Machine-learning estimates, not calculations

| Formula | Space group | Case | Functional | Remark | Result |
|---|---|---|---|---|---|
| aluminum nitride (AlN) | - | vanadium at an interstitial site adjacent to a Hf substitutional on Al | estimated HSE | - | binding energy (positive if they attract) (Hf_Al(+1) + vanadium_i(+2) → Hf_Al–vanadium_i(+3)) -0.9 eV |
| YF3 | Pnma | interstitial Sn atoms in the +4 charge state, orthorhombic | ML-estimated r2SCAN | - | migration enthalpy 2.18 eV |
| c-Si | - | extra, interstitial Mn atom beside a Fe_i interstitial | estimated HSE06 | - | binding energy of the neutral pair 0.57 eV |
| m-HfO2 | - | Cu interstitial beside interstitial Co | ML-estimated HSE06 | shallow levels aren't counted | transition level below conduction band (-1/-2) 0.43 eV |
| hafnon, HfSiO4 | - | Sb on interstitial sites in charge state 0 | estimated HSE06 | - | kinetic barrier to long-range diffusion 0.47 eV |
| c-In2O3 | - | single Mn interstitial next to one Cd atom in place of a host In atom | ML-estimated HSE06 | - | fixed-charge binding energy for Cd_In(-1) + Mn_i(+2) → Cd_In–Mn_i(+1) 1.29 eV |
| wurtzite BeO | - | nearest-neighbor pair of substitutional W on the Be sublattice and Fe at a Be site | ML-predicted HSE06 | - | binding energy (positive if they attract) (between neutral defects) 0.93 eV |
| cuprite Cu2O | - | In_Cu-K_Cu complex | estimated HSE06 | - | binding energy with pair and constituents neutral -0.03 eV |
| TaC | - | Sn_Ta with a neighbouring V_Ta, rock-salt | estimated r2SCAN | - | hopping barrier for long-range diffusion 4.94 eV |
| wurtzite GaN | P63mc | Be_i-Ga_i pair | ML-HSE06 | - | binding energy (positive if they attract) (Be_i(+2) + Ga_i(+1) → Be_i–Ga_i(+3)) -0.6 eV |
| germanium | - | interstitial Ta atoms in the +2 charge state | ML-estimated r2SCAN | - | energy barrier for diffusion (excluding formation) 1.66 eV |
| zinc-blende CdTe | - | nearest-neighbor pair of Sc in place of one Cd atom and Br in place of one Te atom | ML-predicted HSE06 | - | binding energy of the neutral pair 0.02 eV |